Machine-learning estimates, not calculations

estimated HSE06 gives a complex of Nb on the Hf site and Sc on the Hf site in ferroelectric orthorhombic HfO2 a binding energy associated with Nb_Hf(+1) + Sc_Hf(0) → Nb_Hf–Sc_Hf(+1) of 0.11 eV. ML-predicted HSE06 gives the nearest-neighbour configuration of the Sn_Si substitutional defect and the Y-on-Si substitution in α-quartz SiO2 a reaction energy gain for Sn_Si(0) + Y_Si(+1) → Sn_Si–Y_Si(+1) of 0.48 eV. estimated HSE06 predicts that La substituting for Si next to Sn in place of one Si atom in 4H-SiC has a binding energy in the neutral charge state of -0.04 eV. estimated HSE06 predicts that substitutional Si on the O site as a nearest neighbour of one Li atom in place of a host Al atom in α-Al2O3 has a binding energy (positive if they attract) (Li_Al(0) + Si_O(+6) → Li_Al–Si_O(+6)) of 4.8 eV. surrogate HSE06 gives the Na_Ga substitutional defect in the first coordination shell of an extra Ga atom between lattice sites in wurtzite GaN (space group P63mc) a binding energy with pair and constituents neutral of 7.15 eV. ML-HSE06 gives the W_Hf-Na_i complex in Hf0.5Zr0.5O2 in hafnia's polar orthorhombic form, with Hf and Zr in alternate (001) planes an energy lowering upon pairing, W_Hf(-1) + Na_i(+1) → W_Hf–Na_i(0) of 0.4 eV. ML-estimated HSE06 gives the nearest-neighbour configuration of interstitial Mn and S substituting for Si in silicon a binding energy of the complex formed via S_Si(0) + Mn_i(+1) → S_Si–Mn_i(+1) of 1.56 eV. ML-HSE06 gives the 1NN complex of P occupying one O site with Ca occupying one Zr site in monoclinic ZrO2 (space group P21/c) a binding energy (positive if they attract) (Ca_Zr(-2) + P_O(-1) → Ca_Zr–P_O(-3)) of -0.4 eV. ML-estimated HSE06 predicts that W on Ga's site next to interstitial O in beta-Ga2O3 has a reaction energy gain for W_Ga(+3) + O_i(0) → W_Ga–O_i(+3) of 0.22 eV.